Machine-learning estimates, not calculations

4H-SiC, nearest-neighbor pair of a N atom occupying a C site and Au replacing a C atom / ML-HSE06 / pair binding energy for a Fermi level at the conduction band's bottom 1.59 eV
monoclinic HfO2 (P21/c), Y on Hf's site next to interstitial Mn / ML-estimated HSE06 (remark: shallow levels aren't counted) / charge transition level (+2/+1) below the conduction band minimum 3.49 eV